# Machine-learning estimates for real and hypothetical materials (not first-principles results)

Au (001)–LaPO4 (001) interface by ML-r2SCAN+rVV10 (remark: this method failed a lab check) => min(W_sep, 2γ_metal) 0.6 J/m2
Co(0001) on Al-ended Ta2AlC(0001) (211 MAX structure) by ML-r2SCAN+rVV10 (remark: this method failed a lab check) => min(W_sep, 2γ_metal) 4.1 J/m2
Ti (0001)–NiSi (210) interface by ML-r2SCAN+rVV10 (remark: this method failed a lab check) => min(W_sep, 2γ_metal) 4.3 J/m2
Fe (110)–polar orthorhombic hafnia-type HfO2 (110) interface by ML-r2SCAN+rVV10 (remark: this method failed a lab check) => min(W_sep, 2γ_metal) 2.0 J/m2
Pb (111)–Mo-terminated Mo3Si (110) interface by ML-r2SCAN+rVV10 (remark: this method failed a lab check) => min(W_sep, 2γ_metal) 0.9 J/m2
Au (111)–Nb-terminated Nb2AlC (0001) interface by ML-r2SCAN+rVV10 (remark: this method failed a lab check) => min(W_sep, 2γ_metal) 2.4 J/m2
Ga (010)–TaSi2 (0001) interface by ML-r2SCAN+rVV10 (remark: this method failed a lab check) => min(W_sep, 2γ_metal) 2.3 J/m2
Ti (0001)–Y2SiO5 (001) interface by ML-r2SCAN+rVV10 (remark: this method failed a lab check) => min(W_sep, 2γ_metal) 2.0 J/m2